Every entry in this file is a machine-learned estimate of what the listed functional would return, not a calculated or measured result. Some random noise has been added.

Turning to the nearest-neighbour configuration of substitutional N and Cu substituting for Ge in Ge (Fd-3m), the surrogate HSE06 neutral-state binding energy amounts to 1.3 eV.
This section concerns the Ni interstitial with a monovacancy as its nearest neighbour in Si (remark: all defects neutral), whose defect-defect binding energy in surrogate HSE06 is 3.4 eV.
With surrogate r2SCAN, the relaxed work of separation (cost per unit area of detaching the film, with the impurity on the more favourable face) for Pb(111) deposited over a sheet density of 8.6e14 H atoms per cm² on Pb-ended PbTiO3(100) (tetragonal perovskite structure) (remark: not checked against measurements) is 0.07 J/m2.
System: interstitial Co at the interface between ZrSi and Ge(110) (remark: an idealized interface); functional: surrogate r2SCAN; interfacial dopant segregation energy: -2.6 eV.
In surrogate r2SCAN+rVV10, the work of separation associated with TiAl(101) on Ti-ended 211 MAX-type Ti2SnC(0001) with N at a dose of 1.1e15 cm^-2 trapped beneath the film (remark: this method has passed no lab check, and failed one on pairs that react) is 4.63 J/m2.
The value we adopt for the surrogate HSE06 neutral binding energy (referenced to the two isolated neutral defects, positive if pairing is favoured) of an interstitial Pd atom adjacent to Ag on a host lattice site in silicon is about 1.7 eV.
For K(110) in contact with LaAlO3(11-20) (rhombohedral perovskite structure) across an interface containing O at 8.2 atoms per nm² (remark: not checked against measurements), we find the surrogate r2SCAN separation energy per unit area (after relaxation, impurity kept on the side that minimizes the energy) to be about 0.9 J/m².
